Machine-learning estimates, not calculations

Formula & Theory & Remark & Work of separation [J/m^2] \\
\hline
cubic Nb$_{3}$Ge(110) on B2 VTc(110) & estimated r2SCAN+rVV10 & - & 4.95 \\
monoclinic CuAl(10-1) on orthorhombic BaCu$_{2}$Se$_{2}$(001) & estimated r2SCAN+rVV10 & this method failed a lab check: work of separation & 2.35 \\
trigonal SrSb$_{2}$O$_{6}$(10-12) on orthorhombic Bi$_{2}$O$_{2}$S(021) & estimated r2SCAN+rVV10 & - & 0.76 \\
rhombohedral Bi$_{3}$Se$_{4}$(0001) on rhombohedral RbNdO$_{2}$(0001) & estimated r2SCAN+rVV10 & this method failed a lab check: work of separation & 0.3 \\
P4/mmm MnIr(112) on Fm-3m Li2S(111) & estimated r2SCAN+rVV10 & this method failed a lab check: work of separation & 1.21 \\
P4/mmm NbRu(111) on Fm-3m Ag(100) & estimated r2SCAN+rVV10 & - & 2.87 \\
I4/mcm W2B(211) on I4/mmm Y2BiO2(101) & estimated r2SCAN+rVV10 & - & 1.88 \\
Ga-terminated Ti$_{2}$GaC(0001) (211 MAX type)–Ce(001) interface & estimated r2SCAN+rVV10 & this method has passed no lab check, and failed one on pairs that react & 2.85 \\
B2 ErMg(110) on α2-Ti$_{3}$Al(10-10) & estimated r2SCAN+rVV10 & - & 2.75 \\
Pnma IrGe(001) on C2/m Al2O3(100) & estimated r2SCAN+rVV10 & this method failed a lab check: work of separation & 0.52 \\
C2/m Nb6C5(110) on R-3m Y2C(0001) & estimated r2SCAN+rVV10 & - & 2.57 \\
trigonal MgO$_{2}$H$_{2}$(0001) on triclinic HfZrO$_{4}$(001) [baddeleyite (001)] & estimated r2SCAN+rVV10 & - & 0.67 \\